ML-r2SCAN+rVV10 gives Tl2TiBr2Cl4 in C2/m, monoclinic a κph,min of 0.328 W/(m K).
ML-r2SCAN gives ScCaLa2Ni in P4/mmm, tetragonal (remark: probably metallic, and in good metals electrons carry most of the heat) a κph,min of 0.419 W/(m K).
ML-r2SCAN predicts that Ca2BiInS5 in Cmc2_1, orthorhombic has a κph,min of 0.594 W/(m K).
ML-r2SCAN predicts that AgMg2GaS4 in I-42m, tetragonal has a κph,min of 0.724 W/(m K).
ML-r2SCAN predicts that Y4B2P in Cmcm, orthorhombic (remark: probably metallic, and in good metals electrons carry most of the heat) has a κph,min of 0.91 W/(m K).
ML-r2SCAN predicts that VGeP in C2/m, monoclinic (remark: probably metallic, and in good metals electrons carry most of the heat) has a κph,min of 1.53 W/(m K).
ML-r2SCAN gives Mn6FeIr7Rh4 in P1 (remark: probably metallic, and in good metals electrons carry most of the heat) a κph,min of 1.07 W/(m K).
ML-r2SCAN+rVV10 gives BiRu2O5 in P4/mmm, tetragonal (remark: probably metallic, and in good metals electrons carry most of the heat) a κph,min of 1.23 W/(m K).